Rough figures, taken from calculations and perturbed at random

When the F(O)-Lu(Hf) complex in monoclinic hafnium dioxide (space group P21/c) is calculated with approximate DFT-HSE06, the binding energy of the complex ((F(O)–Lu(Hf))′ formed from F(O)^× + Lu(Hf)′, positive if bound) is 0.76 eV.